Estimates for ideal, clean interfaces

At the ML-predicted r2SCAN+rVV10 level, P$\bar{6}$m2 TaN (10$\bar{1}$0) deposited on Imma BaPbO$_{3}$ (121) (remark: this method failed a lab check: work of separation) shows a work of separation of 2.23 J/m².
At the ML-predicted r2SCAN+rVV10 level, P4/mcc NbTe4(111) on P-3m1 SnS2(0001) (remark: this method failed a lab check: work of separation) shows a work of separation of 0.19 J/m².
According to ML-predicted r2SCAN+rVV10, Pm$\bar{3}$m CoAl (110) deposited on P6$_{3}$/mmc Ti$_{2}$AlN (0001) has a work of separation of 4.92 J/m².
At the ML-predicted r2SCAN+rVV10 level, P4/nmm CuMnAs (001) deposited on I4/mmm TaNi$_{2}$ (110) shows a work of separation of 3.89 J/m².